Machine-learning estimates, not calculations

* R3m GeTe(11-20) on I41/amd TiO2(101): estimated r²SCAN+rVV10 work of separation W<sub>sep</sub> 0.36 J/m²
* face-centered cubic Al(100)/tetragonal ZrSiSe(001) interface: estimated r²SCAN+rVV10 work of separation W<sub>sep</sub> 0.54 J/m²
* orthorhombic Ta<sub>5</sub>B<sub>6</sub>(010)/tetragonal XeF<sub>2</sub>(101) interface: estimated r²SCAN+rVV10 (remark: this method failed a lab check: work of separation) work of separation W<sub>sep</sub> 2.78 J/m²
* β-TeO<sub>3</sub>(01-12)/rhombohedral MgCN<sub>2</sub>(01-12) interface: estimated r²SCAN+rVV10 work of separation W<sub>sep</sub> 1.29 J/m²
* cubic Ge(100)/orthorhombic Sb<sub>2</sub>Se<sub>3</sub>(101) interface: estimated r²SCAN+rVV10 work of separation W<sub>sep</sub> 1.03 J/m²
* Pm-3m ScAl3(111) on Fm-3m Co(111): estimated r²SCAN+rVV10 work of separation W<sub>sep</sub> 3.56 J/m²
* tetragonal Ni<sub>3</sub>P(110)/marcasite-type NiSb<sub>2</sub>(010) interface: estimated r²SCAN+rVV10 work of separation W<sub>sep</sub> 1.68 J/m²
* cubic TaN(100)/cubic TiRu(111) interface: estimated r²SCAN+rVV10 work of separation W<sub>sep</sub> 3.62 J/m²
* hexagonal Be(10-11)/L12 PaIr<sub>3</sub>(100) interface: estimated r²SCAN+rVV10 work of separation W<sub>sep</sub> 5.06 J/m²
* NiAs-type RhTe(10-10)/monoclinic Pt<sub>3</sub>Si(10-1) interface: estimated r²SCAN+rVV10 work of separation W<sub>sep</sub> 1.85 J/m²
* orthorhombic Ni<sub>3</sub>B(010)/tetragonal BaCu<sub>2</sub>O<sub>2</sub>(101) interface: estimated r²SCAN+rVV10 (remark: this method failed a lab check: work of separation) work of separation W<sub>sep</sub> 1.56 J/m²
* face-centered cubic Ac(111)/monoclinic CoGe(110) interface: estimated r²SCAN+rVV10 work of separation W<sub>sep</sub> 2.81 J/m²